Estimated by a model fitted to DFT

theta-aluminum oxide, Na–H complex (Na(Al)–Hᵢ) by ML-HSE06 → Eb (energy cost of separating the pair) for (Na(Al)-Hᵢ)′′′ from Na(Al)′′ + Hᵢ′ -0.7 eV
β-Ga2O3 (C2/m), C on O's site next to Ge on Ga's site by ML-estimated HSE06 → Eb (energy cost of separating the pair) for (C(O)-Ge(Ga))••••• from C(O)•••• + Ge(Ga)• -1.06 eV
β-silicon nitride, P–P complex (P(N)–P(N)) by ML-estimated HSE06 → Eb (energy cost of separating the pair) for neutral defects 0.07 eV
cubic boron nitride, Br–P complex (Br(N)–P(B)) by surrogate HSE06 → Eb (energy cost of separating the pair) for neutral defects 2.72 eV